These notes report only estimates from a machine-learned model of what the named methods would give, not calculations or measurements. Some random noise has been added.

The pair binding energy (neutral charge states, negative if unbound) for C substituting for N paired with Ba substituting for Si at nearest-neighbour distance in β-Si3N4, according to ML-HSE06, is 0.41 eV.
If you need the interfacial segregation energy for the Bi_Si substitutional defect sitting between the amorphous Ba0.8La0.2O1.1 film and the Si(001) surface (remark: an idealized interface; a learned potential made the glass), ML-r2SCAN gives -0.25 eV.
Based on ML-HSE06, the neutral-pair binding energy (positive when the pair is more stable than its separate neutral parts) for interstitial Li paired with Mg at a site normally held by Ge at nearest-neighbour distance in SiGe, ordered as zinc blende (the real alloy is random) is estimated at 1.7 eV.
The table lists the ML-r2SCAN+rVV10 work of separation for Nb(110) on MgF2(101) (rutile structure) with 2.6 S atoms per square nanometre between them (remark: this method failed a lab check: a work of adhesion's change between two substrates) as 0.6 J/m².
The entry for Cu(111) on rutile-type RuO2(110) with 10.2 atoms of Si per square nanometre between them (remark: not checked against measurements) records the ML-r2SCAN work of separation after relaxation as 2.2 J/m2.
If you need the segregation energy for one Mo atom in an interstitial position at the TiSe/Si(001) interface (remark: an idealized interface), ML-r2SCAN gives -1.53 eV.
The ML-HSE06 number for the defect-defect binding energy of one vanadium atom in an interstitial position and Mn on the Ge sublattice side by side in Ge (remark: all defects neutral) is 2.8 eV.
ML-HSE06 puts the defect binding energy (pair and separate parts all uncharged, positive means bound) for the Ta-on-Zr substitution immediately neighbouring a single Co interstitial in ZrSiO4 (I41/amd) at 0.7 eV.
In the case of a defect pair in SiO2 (P3221) with Sc occupying one Si site next to C occupying one O site (remark: all defects neutral), the defect-pair binding energy from ML-HSE06 is 1.59 eV.
Density functional theory with ML-r2SCAN puts the interface segregation energy (referenced to the dopant inside the semiconductor, negative if the best interface site attracts it) for a single B atom replacing Ge at the buried interface of ZrRu-covered Ge(111) (remark: an idealized interface) at about -0.6 eV.
Using ML-HSE06, we find that the pair stabilization energy (energy saved by combining two neutral defects into a neutral complex) for a single C interstitial and Zr occupying one Ge site on neighbouring sites in SiGe is 2.4 eV.
In ML-HSE06, the pair stabilization energy (energy saved by combining two neutral defects into a neutral complex) associated with one Si atom in place of a host N atom adjacent to interstitial W in cubic BN is about 4.5 eV.
